Estimated by a model fitted to DFT

We ran surrogate r²SCAN+rVV10 on TaS2(0001) deposited on V3B2(201) and found that its W_sep is 2.19 J m-2.

When Pnma Ni3B(010) on Pm-3m HoMg(100) is calculated with surrogate r²SCAN+rVV10, the W_sep is 3.96 J m-2.

We ran surrogate r²SCAN+rVV10 on Te(10-10) deposited on KH(100) and found that its W_sep is 0.34 J m-2.

We ran surrogate r²SCAN+rVV10 on cubic La(110) deposited on TiC(100) and found that its W_sep is 2.2 J m-2.

When hexagonal C(0001) deposited on MgBe2N2(0001) is calculated with surrogate r²SCAN+rVV10 (remark: this method failed a lab check: work of separation), the W_sep is 0.4 J m-2.

When Mo(110) on WB(110) is calculated with surrogate r²SCAN+rVV10 (remark: this method has passed no lab check, and failed one on pairs that react), the W_sep is 4.61 J m-2.

When I41md TaP(001) on I41/amd YPO4(110) is calculated with surrogate r²SCAN+rVV10 (remark: this method failed a lab check: work of separation), the W_sep is 1.61 J m-2.

We ran surrogate r²SCAN+rVV10 on FeNi3(111) deposited on GaSb(111)A (remark: this method failed a lab check: work of separation) and found that its W_sep is 2.29 J m-2.

We ran surrogate r²SCAN+rVV10 on LaSn3(100) deposited on LaBi(100) and found that its W_sep is 1.35 J m-2.

When Zr2InN(0001) deposited on Ti2O3(0001) is calculated with surrogate r²SCAN+rVV10, the W_sep is 2.14 J m-2.

We ran surrogate r²SCAN+rVV10 on YPt3(100) deposited on NbP(001) and found that its W_sep is 4.75 J m-2.

When ZrNi3(10-10) deposited on Sc3InN(100) is calculated with surrogate r²SCAN+rVV10, the W_sep is 3.4 J m-2.

When Fm-3m Co2FeAl(110) on I-42d CdSnP2(110) is calculated with surrogate r²SCAN+rVV10 (remark: this method failed a lab check: work of separation), the W_sep is 2.53 J m-2.

We ran surrogate r²SCAN+rVV10 on MgCN2(01-12) deposited on BaBr2(100) and found that its W_sep is 0.52 J m-2.

We ran surrogate r²SCAN+rVV10 on Ta2B(211) deposited on YbHg(100) and found that its W_sep is 2.64 J m-2.

We ran surrogate r²SCAN+rVV10 on K3Sb(0001) deposited on 4H SiC(10-10) and found that its W_sep is 1.06 J m-2.

When InGaSb2(100) [zincblende (110)] deposited on SrTe(100) is calculated with surrogate r²SCAN+rVV10, the W_sep is 0.32 J m-2.

We ran surrogate r²SCAN+rVV10 on Cs(110) deposited on AlPO4(0001) (remark: this method failed a lab check: work of separation) and found that its W_sep is 1.2 J m-2.

We ran surrogate r²SCAN+rVV10 on RbTmS2(10-14) deposited on Sr2NI(10-14) and found that its W_sep is 1.06 J m-2.

When NaTmS2(10-14) deposited on Cu3NbSe4(100) is calculated with surrogate r²SCAN+rVV10, the W_sep is 0.83 J m-2.

When Ca2Sn(100) deposited on B(01-12) is calculated with surrogate r²SCAN+rVV10, the W_sep is 2.32 J m-2.

We ran surrogate r²SCAN+rVV10 on Hf(0001) deposited on YAg(100) and found that its W_sep is 2.76 J m-2.

When LiPb(01-12) deposited on Sr2Si(100) is calculated with surrogate r²SCAN+rVV10 (remark: this method failed a lab check: work of separation), the W_sep is 0.85 J m-2.

We ran surrogate r²SCAN+rVV10 on Al(100) deposited on Hf2S(0001) and found that its W_sep is 3.61 J m-2.

We ran surrogate r²SCAN+rVV10 on TiN(100) deposited on Cu3NbS4(100) (remark: this method failed a lab check: work of separation) and found that its W_sep is 0.95 J m-2.

We ran surrogate r²SCAN+rVV10 on HoHg(100) deposited on YB4(110) and found that its W_sep is 3.63 J m-2.

We ran surrogate r²SCAN+rVV10 on PtCoO2(0001) deposited on PaAs(100) and found that its W_sep is 5.26 J m-2.

When NaMgF3(001) deposited on La2Zr2O7(110) is calculated with surrogate r²SCAN+rVV10, the W_sep is 0.62 J m-2.

We ran surrogate r²SCAN+rVV10 on ZrN(100) deposited on MnSb(10-10) and found that its W_sep is 1.05 J m-2.

We ran surrogate r²SCAN+rVV10 on AuZn(100) deposited on LaPb3(100) and found that its W_sep is 2.01 J m-2.

We ran surrogate r²SCAN+rVV10 on TlI(001) deposited on RbNdSe2(10-14) and found that its W_sep is 0.43 J m-2.

We ran surrogate r²SCAN+rVV10 on PaAs(100) deposited on CuAu3(100) and found that its W_sep is 2.3 J m-2.